Formula; Symmetry; System; Functional; Remark; (+1/0) defect level above the top of the valence band [eV]
ZnCN2; I-42d; substitutional Mo impurity at the Zn site (MoZn); ML-r2SCAN with HSE06 band edges; further charges may be stable; 2.62
BaHfH6; Cmme; H monovacancy (VH); ML-DFT-HSE06; further charges may be stable; 2.26
CoPt15Se16; Fmmm; substitutional I impurity at the Se site (ISe); ML-r2SCAN+rVV10 with HSE06 band edges; further charges may be stable; 1.13
ZnSn2O5; Cmcm; substitutional N impurity at the Sn site (NSn); ML-DFT-HSE06; further charges may be stable; 1.06
BiIO4; C2; Bi vacancy; ML-r2SCAN with HSE06 band edges; further charges may be stable; 1.20
Li8N2Te; I41md; V on Li's site; ML-r2SCAN with HSE06 band edges; further charges may be stable; 2.80
MgSiAsP; Cc; substitutional S impurity at the As site (SAs); ML-r2SCAN with HSE06 band edges; further charges may be stable; 1.59
ZrTiO4; I41/amd; interstitial O (O_i); ML-r2SCAN with HSE06 band edges; further charges may be stable; 1.05
Ca3Zr2Pb3O10; Ibam; substitutional F impurity at the O site (FO); ML-DFT-HSE06; further charges may be stable; 3.06
Sr2ZnO3; Pnma; substitutional Nd impurity at the Sr site (NdSr); ML-r2SCAN with HSE06 band edges; "further charges may be stable; 4f levels left out"; 4.27
RuOCl; C2/m; O on the Cl site (OCl); ML-r2SCAN with HSE06 band edges; further charges may be stable; 0.37
K2PdAs2S5; Cmcm; interstitial S (S_i); ML-r2SCAN+rVV10 with HSE06 band edges; further charges may be stable; 0.39
Cu2ZnSiTeS3; Cm; substitutional Mg impurity at the Cu site (MgCu); ML-r2SCAN with HSE06 band edges; further charges may be stable; 1.76
Cu2CdGeS4; Pmn21; Ge on Cu's site; ML-r2SCAN with HSE06 band edges; further charges may be stable; 1.53
Pb2(BO3)Br; P321; substitutional N impurity at the O site (NO); ML-DD-RSH-CAM; further charges may be stable; 1.05
HgCd2O3; R-3m; H interstitial defect (H_i); ML-DD-RSH-CAM; further charges may be stable; 2.00